Approximate values from a learned model for known or invented materials:

At the ML-r2SCAN meta-GGA level, Al7InGe8Ir7Rh (R3) shows a Drude plasma energy ħΩ_p of 2.54 eV.